Calculated results with some random noise added

Q: What does approximate HSE06 give for Si at a site normally held by Hf immediately neighbouring an empty O lattice site in polar orthorhombic HfO2?
A: The energy of the -1/-2 transition above the valence band top is 5.42 eV.